Machine-learning estimates, not calculations

Q: What does estimated HSE06 give for a single W atom replacing Zr next to S occupying one O site in HfZrO4 (space group Pc) (an ordered alloy) (remark: shallow levels aren't counted)?
A: The ε(+4/+2) − E_V is 1.65 eV.

Task: estimate the estimated HSE06 result for the -2 state of the Si_Ga–V_Ga complex in GaP (zinc-blende).
Answer: migration enthalpy 2.73 eV

Q: What does ML-estimated HSE06 give for a complex of Al at a Ge site and a Li_i interstitial in tetragonal GeO2?
A: The binding energy of the neutral pair is 4.02 eV.

Q: What does estimated HSE06 give for a complex of O in place of one C atom and a Na interstitial in 4H-SiC (remark: shallow levels aren't counted)?
A: The +3/+2 level, VBM-referenced is 1.14 eV.

Task: estimate the ML-estimated HSE06 result for a single O atom replacing Se next to the K_W substitutional defect in bulk 2H-WSe2.
Answer: binding energy (positive if they attract) (K_W(0) + O_Se(0) → K_W–O_Se(0)) 1.4 eV

Q: What does ML-estimated HSE06 give for a nearest-neighbor pair of a Nb_Ga substitution and In substituting for Ga in β-Ga2O3?
A: The reaction energy gain for In_Ga(0) + Nb_Ga(+1) → In_Ga–Nb_Ga(+1) is 0.03 eV.

Q: What does ML-estimated HSE06 give for the nearest-neighbour configuration of an extra Cl atom between lattice sites and a single C atom replacing O in α-SnO (space group P4/nmm) (remark: shallow levels aren't counted)?
A: The +3/+1 thermodynamic level (from VBM) is 0.18 eV.

Task: estimate the ML-predicted HSE06 result for a complex of a single P atom replacing O and a vacancy on the O sublattice at nearest-neighbour separation in monoclinic HfO2 (space group P21/c).
Answer: neutral-state association energy 2.7 eV

Task: estimate the ML-HSE06 result for Mg on Ga's site next to W on Ga's site in zinc-blende GaSb (space group F-43m).
Answer: binding energy of the 0 complex 0.26 eV

Q: What does ML-HSE06 give for the Al_Si-Zr_Si pair in silicon (remark: shallow levels aren't counted)?
A: The energy of the 0/-1 transition below the conduction band bottom is 0.67 eV.

Task: estimate the ML-estimated HSE06 result for Mg on B's site next to a vacancy of B in BN (space group F-43m) (remark: shallow levels aren't counted).
Answer: ε(-2/-3) − E_V 3.61 eV

Task: estimate the surrogate HSE06 result for a nearest-neighbor pair of sodium in place of one tin atom and lithium at a tin site in tetragonal rutile SnO2 (remark: shallow levels aren't counted).
Answer: transition level above valence band (-3/-4) 2.41 eV